Machine-learning estimates, not calculations

Crystal, Space group, System, Method, Migration barrier [eV]
zinc blende boron arsenide, F-43m, "B-vacancy-assisted migration of B-site Mo, +3 charge state", ML-estimated r²SCAN, 3.8
SiC, P63mc, "Bi migration by the vacancy mechanism, 4H, on C's site, paired with a vacancy of C, charge -2", ML-estimated r²SCAN, 4.08
monoclinic hafnium dioxide, P21/c, "Si_i migration, neutral", estimated HSE06, 2.25
ZnSe, F-43m, "In migration by the vacancy mechanism, zinc-blende, on Zn's site, paired with a vacancy of Zn, charge -1", ML-r²SCAN, 1.54
ZnS, F-43m, "Al migration by the interstitial mechanism, zinc-blende, charge +1", ML-estimated HSE06, 1.05
TiC, Fm-3m, "He migration by the interstitial mechanism, rock-salt", surrogate r²SCAN, 1.02
bixbyite yttrium(III) oxide, Ia-3, "Si_i migration, +2 charge state", surrogate r²SCAN, 1.51
diamond-cubic carbon, Fd-3m, "Ag_i migration, +1 charge state", ML-predicted HSE06, 3.97
bcc tantalum metal, Im-3m, Ta-vacancy-assisted migration of Ta-site Y, ML-r²SCAN, 1.04
MgO, Fm-3m, "Ge migration by the vacancy mechanism, rock-salt, on Mg's site, paired with a vacancy of Mg, charge -2", ML-estimated HSE06, 2.26
gallium(III) phosphide (GaP), -, "Pt_i migration, neutral", ML-estimated r²SCAN, 0.65
gallium antimonide (GaSb), -, "Si_i migration, neutral", ML-estimated r²SCAN, 0.56
ZrO2, P42/nmc, "La migration by the interstitial mechanism, tetragonal, charge +3", ML-predicted HSE06, 2.31
ordered ferroelectric HZO, Pc, "Ta_i migration, +1 charge state", ML-estimated r²SCAN, 2.15
TiO2, P42/mnm, "Ta migration by the interstitial mechanism, rutile, charge +5", ML-r²SCAN, 1.32
Ga2O3, C2/m, "Pd migration by the interstitial mechanism, β-phase, charge +2", ML-predicted r²SCAN, 0.89